Al₂₈BC₂₁ (R3) | ML-r²SCAN | absorption of a small sphere in water (400 to 700 nm) 2.27 μm²/μm³
NiZnAl3 (C2/m) | ML-r²SCAN | absorption of a small sphere in water (400 to 700 nm) 8.91 μm²/μm³
SrRuSi₃ (C2/m) | ML-r²SCAN | absorption of a small sphere in water (400 to 700 nm) 13.4 μm²/μm³
Rb₄NaNi₃F₁₂ (Im3̄m) | ML-r²SCAN | absorption of a small sphere in water (400 to 700 nm) 2.02 μm²/μm³
Zr₂₁Mn₁₂Al₂₁Zn₇Ge₁₉ (P6̄2m) | ML-r²SCAN | absorption of a small sphere in water (400 to 700 nm) 11.9 μm²/μm³
SrCa2As (R-3m) | ML-r2SCAN+rVV10 | absorption of a small sphere in water (400 to 700 nm) 27.4 μm²/μm³
Y₈SiAs₄Se₃ (R3̄m) | ML-r2SCAN+rVV10 | absorption of a small sphere in water (400 to 700 nm) 12.5 μm²/μm³
ZrTaNi₃O₇ (P1̄) | ML-r2SCAN+rVV10 | absorption of a small sphere in water (400 to 700 nm) 4.21 μm²/μm³
Th2C2Sb (C2/c) | ML-r²SCAN | absorption of a small sphere in water (400 to 700 nm) 11.9 μm²/μm³
Zr₂TiNi₂Sn₃Pt (P6̄2m) | ML-r²SCAN | absorption of a small sphere in water (400 to 700 nm) 10.9 μm²/μm³
Zn₇Bi₃N₂ (Cmmm) | ML-r2SCAN+rVV10 | absorption of a small sphere in water (400 to 700 nm) 9.4 μm²/μm³
PrRu₂Al₁₀ (Cmcm) | ML-r²SCAN | absorption of a small sphere in water (400 to 700 nm) 9.5 μm²/μm³
NbPt3Bi2 (Cmmm) | ML-r²SCAN | absorption of a small sphere in water (400 to 700 nm) 11.6 μm²/μm³
YMg2AgGe (Imm2) | ML-r²SCAN | absorption of a small sphere in water (400 to 700 nm) 16.4 μm²/μm³
BaLaPt (C2/m) | ML-r2SCAN+rVV10 | absorption of a small sphere in water (400 to 700 nm) 33.6 μm²/μm³
Sr₂PtZnAl₆ (R3̄) | ML-r²SCAN | absorption of a small sphere in water (400 to 700 nm) 12.8 μm²/μm³
Ca6Y4In9Cu4 (C2/m) | ML-r²SCAN | absorption of a small sphere in water (400 to 700 nm) 20.9 μm²/μm³
Ni₂IrGa (F4̄3m) | ML-r²SCAN | absorption of a small sphere in water (400 to 700 nm) 15.7 μm²/μm³
Rh2SiSb (Pmc21) | ML-r²SCAN | absorption of a small sphere in water (400 to 700 nm) 10.3 μm²/μm³
SnPd₂Ge₂ (I4/mmm) | ML-r²SCAN | absorption of a small sphere in water (400 to 700 nm) 14.8 μm²/μm³
Al₂Fe₈NiBi₇Au₇ (P6̄2m) | ML-r²SCAN | absorption of a small sphere in water (400 to 700 nm) 13.6 μm²/μm³
Nb₅N₆ (P6₃/mcm) | ML-r²SCAN | absorption of a small sphere in water (400 to 700 nm) 13.7 μm²/μm³
Ca2Hf7Zr3Se6S12 (P6/m) | ML-r²SCAN | absorption of a small sphere in water (400 to 700 nm) 8.37 μm²/μm³
CuIn₅Al₄ (Immm) | ML-r²SCAN | absorption of a small sphere in water (400 to 700 nm) 4.64 μm²/μm³
Nb₄SbPt₂Au (P4/mmm) | ML-r²SCAN | absorption of a small sphere in water (400 to 700 nm) 13.6 μm²/μm³
BaCa₈ (I4/mmm) | ML-r²SCAN | absorption of a small sphere in water (400 to 700 nm) 65.0 μm²/μm³
Pd3Cu2Au3 (Immm) | ML-r²SCAN | absorption of a small sphere in water (400 to 700 nm) 20.7 μm²/μm³
Pb₆Ge₂ON (Fm3̄m) | ML-r2SCAN+rVV10 | absorption of a small sphere in water (400 to 700 nm) 10.1 μm²/μm³
CaLaGa₂Ni₄Ge₂ (P4/nmm) | ML-r²SCAN | absorption of a small sphere in water (400 to 700 nm) 23.6 μm²/μm³
Ni₄Zn₃Al (Im3̄m) | ML-r²SCAN | absorption of a small sphere in water (400 to 700 nm) 27.1 μm²/μm³
BaSr₂NbO₅ (Immm) | ML-r²SCAN | absorption of a small sphere in water (400 to 700 nm) 2.32 μm²/μm³
La₂Au₆SiB (R3̄m) | ML-r²SCAN | absorption of a small sphere in water (400 to 700 nm) 23.3 μm²/μm³